tetragonal TiAl(101)/hexagonal BeO(10-10) by ML-r2SCAN+rVV10 with HSE06 band edges (remark: this method failed a lab check) → electron barrier 4.7 eV
SrY2In2 [P4/mbm], neutral In vacancy, In-rich by ML-DFT (r2SCAN) → formation energy 2.0 eV
CsMg2P3O10 [Pbcn] by ML-DFT (r2SCAN) → electron effective mass 0.5 electron masses
Pd3Sn on top of diamond(111) by ML-DFT (r2SCAN) → interface energy 4.2 J/m²
Sr3MgRh2O9 [P-3m1] by ML-hybrid DFT (HSE06) → estimated band gap 0.0 eV
MgTa2N4 [Pnma] by ML-DFT (r2SCAN) → electronic permittivity by r2SCAN 9
BaB3PdN3F7 [P2_1/c] by ML-r2SCAN+rVV10 → electron effective mass 11 electron masses
β-W, Sn at infinite dilution by ML-DFT (r2SCAN) → heat of solution from its element 1.6 eV
ZrGaCoNi3Ag [I4/mmm] by ML-DFT (r2SCAN) → estimated band gap 0.0 eV
PtGa2 on top of GaN(10-10) by ML-r2SCAN with HSE06 band edges (remark: this method failed a lab check) → electron barrier 1.2 eV
monoclinic ZnSiO3(100) grown on tetragonal SnO2(101) by ML-r2SCAN+rVV10 (remark: this method failed a lab check) → work of separation 1.6 J/m²
HoNb3O6 [P6_322] by ML-DFT (r2SCAN) → electron effective mass 2.0 electron masses
Ga0.25Al0.75N–Al0.8125In0.1875N heterointerface grown on In0.125Ga0.875N(0001) by ML-HSE06+SOC (remark: this method failed a lab check) → electron barrier from the first layer into the second -0.5 eV
Tl2CuRhF6 [Fmm2] by ML-DFT (r2SCAN) → hole mass 5 m_e
Pb on top of ZnO(0001) by ML-DFT (r2SCAN) → interface energy 0.8 J/m²
Tl2CrCl6 [P6_3mc] by ML-r2SCAN+U+rVV10 → formation energy -1.2 eV per atom
Ba2Ag2Ga [C2/c] by ML-DFT (r2SCAN) → bulk modulus 32 GPa
PbSnO3–LaIn0.5Ga0.5O3 heterointerface grown on KTaO3(001) by an ML model of a dielectric-dependent hybrid+SOC (remark: this method failed a lab check) → electron barrier from the first layer into the second 1.7 eV
Mg4ZrTi5O16 [Cm] by ML-DFT (r2SCAN) → hole mass 4 m_e
Ga2S3 [I4_1/amd], temperature: 300 by ML-DFT (r2SCAN) → mean lattice thermal conductivity with one isotope of each element at 300 K by the Boltzmann equation in r2SCAN 2.6 W/(m K)
GaSb/Al0.375Ga0.625Sb on In0.375Al0.625Sb(001) by ML-HSE06+SOC (remark: this method failed a lab check) → hole barrier from the first layer into the second 0.2 eV
V2TeO8 [Cm], V/Te site exchange, charge: 0 by ML-DFT (r2SCAN) → energy to exchange two nearby atoms 0.4 eV
HfRhPt3 [Cmcm] by ML-DFT (r2SCAN) → estimated band gap 0.0 eV
CaTlHgPCl3 [P-1], (1-10)-oriented surface by ML-r2SCAN+rVV10 → ionization energy 5.8 eV
C24H27N3Te8SZn [P1] by ML-r2SCAN+rVV10 → electron effective mass 2.8 electron masses
GaSb0.3125As0.6875–InAs heterointerface grown on InP(001) by ML-HSE06+SOC (remark: this method failed a lab check) → hole barrier from the first layer into the second 0.2 eV
Sc4RuPt2 [R-3m] by ML-DFT (r2SCAN) → formation energy -1.0 eV per atom
Bi2O2Se [C2/c], O vacancy, in the growth that favours it most by ML-r2SCAN+rVV10 with HSE06 band edges (remark: further charges may be stable) → formation energy with Fermi level in mid gap -0.1 eV
C49-TiSi2 on top of AlAs(001) by ML-DFT (r2SCAN) → interface energy 1.0 J/m²
Ni3Si on top of GaN(0001) by ML-DFT (r2SCAN) → interface energy 1.8 J/m²
YAu2O4 [I4_1/a] by ML-DFT (r2SCAN) (remark: without LO-TO splitting) → highest zone-center phonon 630 cm⁻¹
Ag23PbTcSb7O32 [C2] by ML-DFT (r2SCAN) → estimated band gap 0.0 eV